Estimates, from a fitted model

Columns: ML-estimated band-gap energy [eV]; ML-estimated Young's modulus E [GPa]; ML-estimated static dielectric constant ε(0)
Al0.3Ga0.7S: 2.7 51 8.5
SnBr1.8Cl0.2: 3.3 21 30.1
Ga32B6S21: 2.1 78 14.0
Ag7GeS2F7: 2.2 37 9.7
Cu1.53Ni0.47O: 2.2 51 8.8
CdAg6S4: 1.2 39 14.9
Sc2EuTe4: 0.76 60 18.3
Tl9Mn9BSe15: 1.5 27 21.1
Zr6Rb2O13: 5.1 170 17.5
YAlSe3 (Pnma): 2.4 54 12.4
LiTa2.4Nb0.6Bi4O12: 3.4 120 84
Ta2Rb3AsSe11: 1.5 24 10.6
AgW2O6: 3.0 120 24.9
ZnCaGeH2O5: 4.7 80 9.0
Mn2SeO: 2.5 70 15.6
Rb2FeSi2.97As0.03Se8 (P21): 2.0 28 8.6